Surrogate-model predictions

| Formula | Method | Remark | Work of interfacial separation [J/m²] |
|---|---|---|---|
| film of Hf3AlN(021) on TaS3(10-2) | ML-r²SCAN+rVV10 | - | 2.74 |
| film of K2PdCl6(100) on PbF4(001) | ML-r²SCAN+rVV10 | - | 0.23 |
| Fm-3m Li3Sb(110) on R-3m NaRhO2(0001) | ML-r²SCAN+rVV10 | - | 0.73 |
| film of Cr2AlC(0001) on AlF3(10-14) | ML-r²SCAN+rVV10 | this method failed a lab check: work of separation | 0.96 |
| film of Zr3AlN(001) on RbLaS2(10-14) | ML-r²SCAN+rVV10 | this method failed a lab check: work of separation | 1.06 |
| film of SrBi2O4(100) on rhombohedral CuAlO2(01-12) | ML-r²SCAN+rVV10 | - | 0.63 |
| P-31m Ta2N(10-10) on I4/m Ti5Te4(110) | ML-r²SCAN+rVV10 | - | 1.92 |
| Fm-3m HfN(100) on I4/mmm NbGa3(101) | ML-r²SCAN+rVV10 | - | 2.23 |
| film of Li2PdO2(011) on SrCaGe(100) | ML-r²SCAN+rVV10 | - | 1.09 |
| film of CuSe2(101) on GaS(0001) | ML-r²SCAN+rVV10 | this method failed a lab check: work of separation | 0.24 |
| film of HfSiS(001) on YNi2(111) | ML-r²SCAN+rVV10 | - | 2.04 |
| Pnma NiGe(101) on P63mc BeO(11-20) | ML-r²SCAN+rVV10 | this method failed a lab check: work of separation | 0.72 |
| Fm-3m Co2MnGa(110) on P63/mmc CaIn2P2(10-10) | ML-r²SCAN+rVV10 | this method failed a lab check: work of separation | 1.65 |
| film of Ni(111) on Ba2SnO4(001) | ML-r²SCAN+rVV10 | this method failed a lab check: work of separation | 0.56 |
| film of CoPt(100) on SrNb4O6(001) | ML-r²SCAN+rVV10 | - | 1.83 |
| film of DyH2(111) on InSe(0001) (P63/mmc) | ML-r²SCAN+rVV10 | this method failed a lab check: work of separation | 0.76 |